CoRhGe2 [Pmc21] | ML-r2SCAN | largest spin magnetic moment in an atom-centered sphere: 0.94 Bohr magnetons
EuIr2Si2 [P3221] | ML-r2SCAN | largest spin magnetic moment in an atom-centered sphere: 6.75 Bohr magnetons
Bi2CdRuO6 [P21/c] | ML-r²SCAN+U | largest spin magnetic moment in an atom-centered sphere: 1.23 Bohr magnetons
Ca15La5Mn12 [P-1] | ML-r2SCAN | largest spin magnetic moment in an atom-centered sphere: 3.75 Bohr magnetons
MnCu2F8 [C2/c] | ML-r²SCAN+U | largest spin magnetic moment in an atom-centered sphere: 2.87 Bohr magnetons
Ra7ThFe4ClO16 [R3c] | ML-r²SCAN+U | largest spin magnetic moment in an atom-centered sphere: 3.69 Bohr magnetons
RuRhSi [P2_1/m] | ML-r2SCAN | largest spin magnetic moment in an atom-centered sphere: 0.35 Bohr magnetons
Tm2MnGe4O12 [Cmme] | ML-r²SCAN+U (remark: 4f moments left out) | largest spin magnetic moment in an atom-centered sphere: 4.22 Bohr magnetons
Mo2Cr4Al3C3 [C2/c] | ML-r2SCAN | largest spin magnetic moment in an atom-centered sphere: 1.39 Bohr magnetons
V2CrMg [P4/mmm] | ML-r2SCAN | largest spin magnetic moment in an atom-centered sphere: 1.65 Bohr magnetons
Ni3CuSb2(PO4)6 [R3] | ML-r²SCAN+U | largest spin magnetic moment in an atom-centered sphere: 1.77 Bohr magnetons
Sc3FeGa3 [C2/m] | ML-r2SCAN | largest spin magnetic moment in an atom-centered sphere: 2.56 Bohr magnetons
VAs2Se6 [R3] | ML-r²SCAN+rVV10 | largest spin magnetic moment in an atom-centered sphere: 1.28 Bohr magnetons
Ge2Mn3O8 [C2/m] | ML-r²SCAN+U | largest spin magnetic moment in an atom-centered sphere: 3.83 Bohr magnetons
Mn14SiMo3C4 [P-6m2] | ML-r2SCAN | largest spin magnetic moment in an atom-centered sphere: 2.92 Bohr magnetons
La5Co2Zn [I4/mcm] | ML-r2SCAN | largest spin magnetic moment in an atom-centered sphere: 1.09 Bohr magnetons
Sc6Co2Mg [Immm] | ML-r2SCAN | largest spin magnetic moment in an atom-centered sphere: 0.64 Bohr magnetons
Y3NiCu [C2/m] | ML-r2SCAN | largest spin magnetic moment in an atom-centered sphere: 0.10 Bohr magnetons
Mn3AgO [P4_2/nmc] | ML-r2SCAN | largest spin magnetic moment in an atom-centered sphere: 3.83 Bohr magnetons
KSrLaTi2ReO9 [P3c1] | ML-r²SCAN+U | largest spin magnetic moment in an atom-centered sphere: 1.33 Bohr magnetons
AlV6Ir [Fmm2] | ML-r2SCAN | largest spin magnetic moment in an atom-centered sphere: 0.62 Bohr magnetons
NaMgCoF6 [P42nm] | ML-r²SCAN+U | largest spin magnetic moment in an atom-centered sphere: 3.17 Bohr magnetons
BaNiO(AsO4) [C2/c] | ML-r2SCAN | largest spin magnetic moment in an atom-centered sphere: 1.03 Bohr magnetons
U2O(AsO4)2 [P-1] | ML-r²SCAN+U | largest spin magnetic moment in an atom-centered sphere: 1.06 Bohr magnetons